KGdO2 in R-3m was studied in ML-r²SCAN shifted to the HSE06 gap, where its refractive index n_c at 589 nm equals 1.81.
Hf8MgIr2 in C2/m, #12 was studied in ML-r2SCAN, where its RMS Fermi velocity equals 2.41 ×10⁵ m/s.
Li4Sr3Ge2N6 in C2/m, #12 was studied in ML-r2SCAN, where its ionic dielectric constant equals 16.1.
Within ML-r2SCAN, Zr2SnSiSe2 in P-4m2, #115 is found to have a Poisson's ratio of 0.233.
Within ML-r2SCAN, CaCuSn2 in P21/m, #11 is found to have an A_U of 0.61.
Within ML-HSE06, Mg2Nb2VO8 in C2/c, #15 is found to have a below-bandgap Fresnel reflectance of 0.133.
Mn2PtZn9 in P4mm, #99 was studied in ML-r2SCAN, where its estimated E_g (with SOC) equals 0.00 eV.
Within ML-r2SCAN, Pd8AuMg2 in Immm, #71 is found to have a lightness in the CIE L*a*b* color space of 82.2.
Lithium on the manganese site (Li_Mn) in SrCaMnS3 in Cmm2, #35 (at the allowed chemical potentials that minimize its formation energy) was studied in ML-r²SCAN with HSE06 band edges (remark: further charges may be stable), where its formation energy (charge 0, Fermi level at VBM) equals 0.79 eV.
Within ML-r²SCAN and HSE06, Sr2Ag(PO4)2 in C2/m is found to have a maximum polar-mode LO frequency ω_LO of 1182 1/cm.
Within ML-r2SCAN, Zr4Al3InGa4 in P1, #1 is found to have an A_U of 0.29.
NaFe(SO4)2 in P-1, #2 was studied in ML-r²SCAN+U and HSE06, where its index of refraction equals 1.69.
Within ML-r2SCAN, Ba2Ge3O8 in C2/m is found to have a bulk modulus under hydrostatic loading of 116 GPa.
Within ML-r2SCAN, V2MoSi in P42/mmc, #131 is found to have an imaginary dielectric function ε_2 (interband only) at 1.5 eV of 40.5.
A neutral N vacancy in Ca2MgN in Pnma was studied in ML-r2SCAN, where its net moment change per monovacancy (ΔM_vac) equals -0.003 μB.
Within ML-r²SCAN + SOC, SrZrP4Se2S11 in P21/m, #11 is found to have a r2SCAN gap with SOC of 1.87 eV.